Surrogate-model predictions for real and hypothetical materials (not calculations).

Crystal; Space group; Case; Theory; Remark; Result
ZrNi2Si2 contact on Si(001); -; -; ML-r²SCAN; -; areal energy density of the interface 1.27 J m⁻²
In2Hf5N3; R-3m; -; ML-r²SCAN; -; estimated bandgap 0.00 eV
PtTe2O6; C2/m; -; ML-r2SCAN+rVV10; -; bulk modulus K 51.0 GPa
CaFe2O4-type BaLa2O4; -; (100)-oriented surface, from the bulk band edges; ML-r²SCAN; -; ionisation energy 3.53 eV
GdYO3; Pnma; -; ML-r²SCAN; -; me* 5.2 m0
sperrylite (platinum diarsenide); -; Te dopant on an As site (TeAs); ML-HSE; further charges may be stable; (+/0) defect level above the top of the valence band 0.58 eV
La6Sn2ON; P2/m; (101)-oriented surface; ML-r2SCAN+rVV10; -; electron work function 2.85 eV
Zr2TaW3; P63/mmc; (20-23) surface; ML-r²SCAN; -; specific surface energy 3.02 J m⁻²
NaZnSnSb; P2_12_12_1; -; ML-HSE06 with spin-orbit coupling; -; estimated bandgap 0.43 eV
LaTa4B4; I4/m; -; ML-r²SCAN; -; plasma frequency ωp 3.59 eV
β-AlxIn1−xGaO3 (x = 0.75)/β-Al1.25In0.5Ga0.25O3 heterojunction, coherently strained to (010)-oriented β-Al0.5Ga1.5O3; -; -; an ML model of a dielectric-dependent hybrid with spin–orbit coupling; this method failed a lab check; barrier height for electrons going from β-Al0.75In0.25GaO3 to β-Al1.25In0.5Ga0.25O3 -0.16 eV
Si/Ge1−xSnx (x = 0.03125) heterojunction, coherently strained to (001)-oriented In0.875Al0.125P; -; -; ML-HSE06 with spin–orbit coupling; this method failed a lab check; barrier height for electrons going from Si to Ge0.96875Sn0.03125 0.43 eV
MgZnTeSe; R3m; Cu on Mg's site; ML-r2SCAN+rVV10 with HSE06 band edges; further charges may be stable; (+/0) defect level above the top of the valence band 0.03 eV
Ag3ScCl6; R-3; at 300 K; ML-r2SCAN+rVV10; -; kL (no isotope scattering) 0.40 W m⁻¹ K⁻¹
monolayer Bi2Se3 on Fe(110); -; -; ML-r2SCAN+rVV10 with HSE06 band edges; this method failed a lab check; electron injection barrier -0.59 eV
largely disordered HfPb/amorphous ZrO2 interface; -; -; ML-r²SCAN; "a learned potential made the glass; this method failed a lab check"; metal gate effective work function 3.59 eV
SrxPb1−xTiO3 (x = 0.5)/LaAlxSc1−xO3 (x = 0.5) heterojunction, coherently strained to (001)-oriented SrGeO3; -; -; an ML model of a dielectric-dependent hybrid with spin–orbit coupling; this method failed a lab check; barrier height for electrons going from Sr0.5Pb0.5TiO3 to LaAl0.5Sc0.5O3 2.61 eV
amorphous Zr0.6Ta0.4O2.2/Ga2AsP interface; -; -; ML-r2SCAN with hybrid band edges; "a learned potential made the glass; this method failed a lab check"; conduction band offset (CBO, Zr0.6Ta0.4O2.2 relative to Ga2AsP) 0.97 eV
UHfC2; R-3m; (10-14)-oriented surface; ML-r2SCAN+rVV10; -; electron work function 2.68 eV
Pd6CuAu; P4/mmm; (211)-oriented surface; ML-RPBE; -; ΔE_ads(OH) at the RPBE level 0.65 eV
largely disordered Al3Ru/amorphous ZrO2 interface; -; -; ML-r²SCAN; "a learned potential made the glass; this method failed a lab check"; metal gate effective work function 3.61 eV
CaMn3O10; P-1; -; ML-HSE; -; estimated bandgap 2.38 eV
SmSbGeO6; P2_12_12_1; -; ML-r2SCAN, quasi-harmonic to first order; -; direction-averaged linear expansion coefficient αL(300 K) computed with the r2SCAN functional 4.9 ×10⁻⁶ K⁻¹
Mo5O14Cl2; Pnna; interstitial Zn (Zn_{i}); an ML model of the study of a defect (r2SCAN, against HSE06's band edges); further charges may be stable; defect formation enthalpy at mid-gap EF under the growth conditions most favourable to the defect -0.60 eV